Estimated by a model fitted to DFT

formula	theory	remark	result
hexagonal Pm(0001) on top of hcp Os(101̄0)	ML-estimated r2SCAN+rVV10	-	work per unit area to separate the interface into two free surfaces 4.1 J/m²
CuAu(101) bonded to VN(110) (rock salt structure)	ML-estimated r2SCAN+rVV10	this method has passed no lab check, and failed one on pairs that react	reversible work per unit area to separate the interface into two free surfaces 2.25 J/m²
trigonal ZrTe₂(0001) on top of fcc Ni(100)	ML-estimated r2SCAN+rVV10	-	work per unit area to separate the interface into two free surfaces 1.65 J/m²
R-3m Sr3V2O8(01-12) on Fd-3m ZnAl2O4(100)	ML-estimated r2SCAN+rVV10	-	work per unit area to separate the interface into two free surfaces 1.61 J/m²
hexagonal Zr₅Al₃C(101̄0) on top of cubic RbGeI₃(110)	ML-estimated r2SCAN+rVV10	this method failed a lab check: work of separation	work per unit area to separate the interface into two free surfaces 1.23 J/m²
Ce(111) on WSi2(101) (molybdenum disilicide structure)	ML-estimated r2SCAN+rVV10	this method has passed no lab check, and failed one on pairs that react	reversible work per unit area to separate the interface into two free surfaces 3.25 J/m²
B2 PrMg(111) on top of cubic ZrO₂(111)	ML-estimated r2SCAN+rVV10	this method failed a lab check: work of separation	work per unit area to separate the interface into two free surfaces 1.15 J/m²
orthorhombic CoB(001) on top of cubic Si(111)	ML-estimated r2SCAN+rVV10	this method failed a lab check: work of separation	work per unit area to separate the interface into two free surfaces 3.53 J/m²
rhombohedral LaAlO₃(101̄4) on top of tetragonal Ba₄As₂O(001)	ML-estimated r2SCAN+rVV10	-	work per unit area to separate the interface into two free surfaces 0.93 J/m²
tetragonal Sn(110) on top of fcc Th(100)	ML-estimated r2SCAN+rVV10	-	work per unit area to separate the interface into two free surfaces 2.19 J/m²
hexagonal Si₃N₄(101̄0) on top of perovskite CaSnO₃(001)	ML-estimated r2SCAN+rVV10	-	work per unit area to separate the interface into two free surfaces 2.12 J/m²
Pm-3m Ti3AlN(110) on I4/mmm In(110)	ML-estimated r2SCAN+rVV10	-	work per unit area to separate the interface into two free surfaces 2.95 J/m²
hexagonal Cr₂AlC(0001) on top of rhombohedral RbTmO₂(0001)	ML-estimated r2SCAN+rVV10	this method failed a lab check: work of separation	work per unit area to separate the interface into two free surfaces 0.5 J/m²
F-43m NiMnSb(110) on Pm-3m KMgF3(100)	ML-estimated r2SCAN+rVV10	this method failed a lab check: work of separation	work per unit area to separate the interface into two free surfaces 0.55 J/m²
F-43m GaSb(110) on I4/mmm Ca4As2O(001)	ML-estimated r2SCAN+rVV10	-	work per unit area to separate the interface into two free surfaces 0.52 J/m²
cubic Li₂Te(110) on top of cubic SiC₂N₄(110)	ML-estimated r2SCAN+rVV10	-	work per unit area to separate the interface into two free surfaces 0.74 J/m²
P6/mmm NbB2(10-11) on Pn-3m SiC2N4(111)	ML-estimated r2SCAN+rVV10	this method failed a lab check: work of separation	work per unit area to separate the interface into two free surfaces 1.21 J/m²
TiSi₂(111) (Fddd) on top of orthorhombic InS(100)	ML-estimated r2SCAN+rVV10	this method failed a lab check: work of separation	work per unit area to separate the interface into two free surfaces 0.6 J/m²
P63/mmc PtSb(10-10) on P-62m Pd2Si(10-10)	ML-estimated r2SCAN+rVV10	-	work per unit area to separate the interface into two free surfaces 1.83 J/m²
orthorhombic CaH₂(011) on top of tetragonal PtS(110)	ML-estimated r2SCAN+rVV10	-	work per unit area to separate the interface into two free surfaces 2.39 J/m²
CsCl-type TbZn(100) on top of tetragonal MoO₂(001)	ML-estimated r2SCAN+rVV10	-	work per unit area to separate the interface into two free surfaces 4.04 J/m²
P63mc BeO(10-10) on P4/mbm RbAlF4(100)	ML-estimated r2SCAN+rVV10	-	work per unit area to separate the interface into two free surfaces 0.68 J/m²
L12 CuAu₃(111) on top of tetragonal Ag₂BaGeS₄(001)	ML-estimated r2SCAN+rVV10	this method failed a lab check: work of separation	work per unit area to separate the interface into two free surfaces 0.89 J/m²
cubic ZrN(100) on top of tetragonal W₂B(101)	ML-estimated r2SCAN+rVV10	-	work per unit area to separate the interface into two free surfaces 3.29 J/m²